# Predictions of a model fitted to DFT for materials that may not exist (not simulated directly)

ML-r2SCAN and r2SCAN+rVV10 run on BaCdS2 (Pnma) finished: εs = 17
ML-r2SCAN run on Zr2Ti2Ga3 (P-6, hexagonal) finished: electron-phonon resistivity at 300 K = 72 μΩ cm
ML-r2SCAN+rVV10 run on platinum(111)/beryllium aluminate (101) (olivine type) (remark: this method failed a lab check) finished: ideal work of separation = 1.2 J/m2
ML-r2SCAN with hybrid band edges run on film of a-Al0.9Ta0.1O1.16N0.29 on gallium nitride (remark: a learned potential made the glass; this method failed a lab check) finished: electron tunneling barrier = 2.1 eV
ML-LDA run on Cr2Zr(213) slab (I4/mmm, tetragonal) finished: work function Φ = 3.9 eV
ML-HSE06 run on LaCrO2(SO3)2 (Aem2), (100) surface, from the bulk band edges finished: IP = 8.2 eV
ML-HSE06 run on Tl3Al5P8 (P-4, tetragonal) finished: estimated bandgap energy = 1.8 eV
ML-r2SCAN run on Hf9Pd2Se4 (P4/mmm) finished: bulk modulus K = 87 GPa
ML-r2SCAN run on Zn6Ga2Al (P-1), (01-1) surface finished: r²SCAN adsorption energy of NH3 = -0.6 eV
ML-r2SCAN run on CaYP2(P2) (Cm, monoclinic) finished: conduction-band effective mass = 0.5 m_0
ML-r2SCAN run on Ga5Al4 (I4/mmm, tetragonal) finished: ΔHf = 0.1 eV per atom
an ML model of a dielectric-dependent hybrid with spin–orbit coupling run on interface of β-AlGaO3 with β-In0.5Ga1.5O3, coherently strained to (010)-oriented β-Ga2O3 (remark: this method failed a lab check) finished: VBO (first layer relative to the second layer) = 0.0 eV